All results below come from a machine-learned surrogate that estimates what the named method would give; none is a calculation or measurement. Some random noise has been added.

For Br on O's site next to interstitial F in monoclinic HfO2 (P21/c), we find the ML-HSE06 binding energy (neutral pair from neutral constituents, energy released on pairing) to be about 3.66 eV.
[ML-HSE06] The E_bind (isolated defects minus complex) for neutral defects for Mg on Zr's site next to interstitial Ag in HfZrO4 (Pc, an ordered alloy) is about 5.33 eV.
The entry for the Ru(0001)-on-RuO2(101) (rutile type) interface carrying an amount of Si equivalent to 0.60 ML (remark: not checked against measurements) records the ML-r²SCAN work of separation (relaxed, with the impurity staying on whichever surface gives the lower energy) as 3.1 J m⁻².
Evaluating the complex binding energy (neutral defects, positive if bound) for Ga on Ca's site next to interstitial Ti in CaF2 (Fm-3m) with ML-HSE06 gives 1.8 eV.
According to ML-HSE06, the E_bind (neutral defects, positive if bound) for a carbon–iron defect pair (C_Ge–Fe_Ge) in zinc-blende SiGe (compositionally ordered alloy) equals about 0.19 eV.
This section concerns the Mn_i defect at the plane of contact between V2B3 and Si(001) (remark: an idealized interface), whose solute segregation energy (energy with the dopant at its preferred interface site less that with it in the semiconductor) in ML-r²SCAN is about -2.4 eV.
ML-HSE06 predicts the binding energy (neutral defects, positive means attraction) for the complex formed by an interstitial hydrogen atom and an interstitial ruthenium atom in α-Ge to be 1.93 eV.
Note that the ML-HSE06 pairing energy (energy released on pairing) for neutral pair from neutral constituents for a Cd-on-Ga substitution complexed with Cr at an interstitial site in InGaZnO₄ (P2/m, ordered alloy structure) is about 3.3 eV.
Next is a complex of interstitial C and a substitutional Li impurity at the Ge site in zinc-blende Si0.5Ge0.5 (F-43m, cubic, an ordered alloy), where ML-HSE06 puts the binding energy (positive if they attract) (between neutral defects) at 3.57 eV.
